# Machine-learning estimates for possibly hypothetical materials

Calculations on the (001) Ti5O25Te8 surface (I4/m) with ML-RPBE yield an adsorption energy of H by RPBE of 0.18 eV. With ML-HSE06+SOC, we obtain for the Ga0.6875Al0.3125As/GaP0.375As0.625 heterojunction on a (001) Al0.125Ga0.875As substrate (remark: this method failed a lab check) a hole barrier from the first layer into the second of -0.08 eV. Calculations on non-crystalline TaSiYOx (Ta:Si:Y = 50:41:9) with an ML model of a learned potential yield a density of 4.93 g/cm³. With ML-DFT (r2SCAN), we obtain for NdMnGeH (P4/nmm) a phonon-limited resistivity at 300 K of 87 μΩ cm. With ML-hybrid DFT (HSE06), we obtain for the (010) surface of Li3AuSe2 (Ibam) (from the bulk band edges) an ionization energy of 4.94 eV. Calculations on Mg vacancy in MgTi2O2(AsO4)2 (P3m1) (in the growth that favours it most) with ML-r²SCAN with HSE06 band edges (remark: further charges may be stable) yield a formation energy with Fermi level in mid gap of 2.42 eV. With ML-DFT (r2SCAN), we obtain for Li3Sc2AsS6 (P-1) a bulk modulus of 51.6 GPa. With ML-RPBE, we obtain for the (102) NiAg surface (Pmma) an adsorption energy of S by RPBE of -1.52 eV. With ML-r²SCAN+U, we obtain for SnZnF5 (C2/c) a hole mass of 2.52 m_e. With ML-r²SCAN, quasi-harmonic to first order, we obtain for Y5C3P (R3) a mean linear thermal expansion at 300 K by r2SCAN of 7.8 10⁻⁶/K. Calculations on an Au-on-Bi substitution (Au_Bi) in dibismuth tritelluride (Bi2Te3) (R-3m) with ML-r²SCAN+rVV10 with HSE06 band edges (remark: further charges may be stable) yield a transition level above valence band (0/-1) of 0.17 eV. With ML-r²SCAN+rVV10 with HSE06 band edges, we obtain for R3m RbIO3(11-20) covered by P6_3/mmc C(0001) (remark: this method failed a lab check) an electron barrier of 1.30 eV.